Estimated by a model fitted to DFT

Formula, Theory, Remark, Ideal work of separation (W_sep) [J/m²]
I-4 Ni3P(110) on P-6m2 NbN(10-12), ML-predicted r2SCAN+rVV10, -, 3.6
VTc(110) [Pm-3m] grown on LaN(100) [Fm-3m], ML-predicted r2SCAN+rVV10, this method failed a lab check: work of separation, 2.1